Estimates for ideal, clean interfaces

Calculations on ThNi2 (0001) grown on platinum ditelluride (0001) with estimated r2SCAN+rVV10 yield a work of interfacial separation of 2.38 J/m2.
Calculations on hafnium ditelluride (0001) grown on CaIn2P2 (0001) with estimated r2SCAN+rVV10 (remark: this method failed a lab check: work of separation) yield a work of interfacial separation of 0.91 J/m2.
Calculations on tantalum disilicide (10-11) grown on FeNi (001) with estimated r2SCAN+rVV10 yield a work of interfacial separation of 4.29 J/m2.
Calculations on R-3m Th3N4(01-15) on R-3m NaErS2(0001) with estimated r2SCAN+rVV10 yield a work of interfacial separation of 0.61 J/m2.
With estimated r2SCAN+rVV10, we obtain for Pnma Sr3GeO(010) on I41/a AgTcO4(112) a work of interfacial separation of 1.96 J/m2.
Calculations on Ba3P4 (110) grown on lithium oxide (111) with estimated r2SCAN+rVV10 yield a work of interfacial separation of 0.32 J/m2.
With estimated r2SCAN+rVV10, we obtain for tantalum diarsenide (10-1) grown on CsS (010) (remark: this method failed a lab check: work of separation) a work of interfacial separation of 0.54 J/m2.
With estimated r2SCAN+rVV10, we obtain for Ir3Si (001) grown on magnesium (0001) a work of interfacial separation of 3.99 J/m2.
With estimated r2SCAN+rVV10, we obtain for P63/mmc Mo2GaC(10-12) on Pbcn W2C(101) a work of interfacial separation of 4.77 J/m2.
With estimated r2SCAN+rVV10, we obtain for K(110) on C(110) (diamond structure) (remark: this method failed its lab check) a work of separation (WoS) of 1.35 J/m2.
Calculations on platinum (100) grown on lanthanum disilicate (001) with estimated r2SCAN+rVV10 (remark: this method failed a lab check: work of separation) yield a work of interfacial separation of 1.28 J/m2.
With estimated r2SCAN+rVV10, we obtain for iridium (100) grown on neodymium oxide (01-11) (remark: this method failed a lab check: work of separation) a work of interfacial separation of 1.89 J/m2.
With estimated r2SCAN+rVV10, we obtain for yttrium (0001) on a Fe2P-type palladium silicide (10−11) substrate (remark: this method has passed no lab check, and failed one on pairs that react) a work of separation (WoS) of 3.31 J/m2.
With estimated r2SCAN+rVV10, we obtain for I4/mmm NbPd3(112) on Fm-3m Cu(110) a work of interfacial separation of 3.54 J/m2.
Calculations on Cu3Al (100) grown on zirconium dodecaboride (111) with estimated r2SCAN+rVV10 yield a work of interfacial separation of 4.13 J/m2.
Calculations on tin selenide (100) (Pnma) grown on silver metagermanate (010) with estimated r2SCAN+rVV10 yield a work of interfacial separation of 0.85 J/m2.